# Approximate values from a learned model

crystal, space group, method, plasma frequency [eV]
SrAg3Ga, I4mm, ML-DFT (r2SCAN), 5.1